Machine-learning estimates, not calculations

crystal & space group & system & functional & remark & result \\
\hline
diamond & - & Si_C substitution next to a C interstitial & ML-estimated HSE06 & - & binding energy in the neutral charge state 1.21 eV \\
zinc-blende GaP & - & interstitial Be next to interstitial Fe & surrogate HSE06 & shallow levels aren't counted & thermodynamic charge transition level (+2/+1) from the valence band 1.07 eV \\
zinc-blende indium(III) phosphide & F4̄3m & defect pair of a Cl interstitial and a vanadium interstitial & estimated HSE06 & shallow levels aren't counted & E(0/+) - E_VBM 0.88 eV \\
α-quartz SiO2 & - & B_Si-Sr_Si complex & surrogate HSE06 & - & binding energy of the 0 complex 2.49 eV \\
ferroelectric orthorhombic HfO2 & - & La on Hf's site next to interstitial Cu & estimated HSE06 & shallow levels aren't counted & depth of the -2/-4 level below the CBM 0.1 eV \\
bixbyite In2O3 & - & La on In's site next to Ta on In's site & ML-estimated HSE06 & - & complex binding energy with E_F at mid-gap 0.18 eV \\
2H-AlN & - & complex of potassium substituting for aluminum and a lithium interstitial & ML-HSE06 & shallow levels aren't counted & transition level above valence band (0/-1) 1.49 eV \\
Al2O3 & - & Sr_Al–V_Al complex in the -4 charge state, θ-phase & ML-HSE06 & - & hopping barrier for long-range diffusion 3.07 eV \\
bulk 2H-WS2 & - & nearest-neighbor pair of a Li atom at an interstitial site and Nb in place of one W atom & estimated HSE06 & - & energy lowering upon pairing, Nb_W(-1) + Li_i(+1) → Nb_W–Li_i(0) 0.46 eV \\
BAs & F-43m & Ge hopping via vacancies, zinc-blende, on B's site, paired with a vacancy of B, charge 0 & estimated r2SCAN & - & migration barrier 3.62 eV \\
CaF2 & Fm-3m & Cl_F-V_F pair with charge +1, fluorite-type & ML-estimated r2SCAN & - & energy barrier for diffusion (excluding formation) 1.79 eV \\
ceria (CeO2) & Fm-3m & complex of selenium in place of one oxygen atom and interstitial carbon & surrogate HSE06 & shallow levels aren't counted & transition level above valence band (+4/+2) 2.38 eV \\
hexagonal La2O3 & - & nearest-neighbour configuration of an extra H atom between lattice sites and Li on the La sublattice & surrogate HSE06 & - & binding energy (positive if they attract) (Fermi level at the conduction band's bottom) -0.01 eV \\
HfZrO4 & Pc & nearest-neighbor pair of substitutional Na on the Zr sublattice and Ga on the Zr site, an ordered alloy & ML-estimated HSE06 & - & pair binding energy (Ga_Zr(-1) + Na_Zr(-1) → Ga_Zr–Na_Zr(-2)) 0.64 eV \\
bulk hexagonal BN & - & Lu on B's site next to a vacancy of N & ML-predicted HSE06 & shallow levels aren't counted & transition level above valence band (0/-1) 4.05 eV \\
4H-SiC & P63mc & Ga on C's site next to vanadium (V, which isn't a vacancy) on Si's site & ML-estimated HSE06 & shallow levels aren't counted & (-1/0) level relative to the valence band maximum 2 eV \\
wurtzite GaN & P63mc & Mg_Ga-C_i complex & ML-HSE06 & - & binding energy of the pair in charge state +1 1.54 eV \\
cubic GaAs & - & 1NN complex of the Nb-on-Ga substitution with the As-on-Ga substitution & ML-HSE06 & shallow levels aren't counted & transition level for +2/+1 relative to the VBM 0.56 eV \\
wurtzite ZnO & - & As_int(+1) & ML-r2SCAN & - & long-range migration barrier 0.94 eV \\
cubic Y2O3 & - & Mg_Y-S_O pair & ML-HSE06 & - & stabilization energy of the pair in Mg_Y(+1) + S_O(+4) → Mg_Y–S_O(+5) 2.1 eV \\
Si2N2O & - & diffusing I interstitials in charge state -1, orthorhombic & ML-predicted r2SCAN & - & migration barrier 0.8 eV \\
Ga2O3 & - & Ga-site Ni with an adjacent Ga vacancy in the -3 charge state, β-phase & surrogate r2SCAN & - & migration barrier 1.97 eV \\
monoclinic ZrO2 & - & nearest-neighbour configuration of a single Te atom replacing O and an interstitial H atom & ML-HSE06 & - & binding energy of the +1 complex 0.43 eV \\
rutile GeO2 & P42/mnm & Na interstitial beside substitutional C on the O sublattice & estimated HSE06 & shallow levels aren't counted & +7/+5 transition level relative to the CBM (downward) 3.28 eV \\
silicon & - & Ag on Si's site next to N on Si's site & ML-estimated HSE06 & - & binding energy (attraction positive) for Ag_Si(0) + N_Si(+1) → Ag_Si–N_Si(+1) 1.61 eV \\
Si3N4 & - & interstitial Cr atom carrying total charge +3, β-phase & estimated r2SCAN & - & migration barrier 0.51 eV \\
2H-WSe2 & - & substitutional carbon on the tungsten sublattice paired with a zinc atom occupying a tungsten site & ML-predicted HSE06 & - & energy gain upon C_W(0) + Zn_W(-1) → C_W–Zn_W(-1) 0.66 eV \\
2H-MoS2 & P63/mmc & Cl_i interstitial beside Sb replacing a Mo atom & ML-predicted HSE06 & shallow levels aren't counted & E(0/-1) − E_VBM 1.27 eV \\
rhombohedral LiTaO3 & - & interstitially diffusing Fe [+2] & ML-r2SCAN & - & energy barrier for diffusion (excluding formation) 1.61 eV \\
zinc-blende ZnTe & - & Fe on Zn's site next to interstitial Be & ML-estimated HSE06 & - & binding energy for Fe_Zn(0) + Be_i(0) → Fe_Zn–Be_i(0) 0.33 eV \\
NiSi2 & - & interstitial H, fluorite-type & ML-predicted r2SCAN & - & migration energy 0.59 eV \\
bixbyite Sc2O3 & - & C_O-V_Sc pair & ML-estimated HSE06 & - & binding energy (attraction positive) for C_O(+4) + v_Sc(-3) → C_O–v_Sc(+1) 5.34 eV \\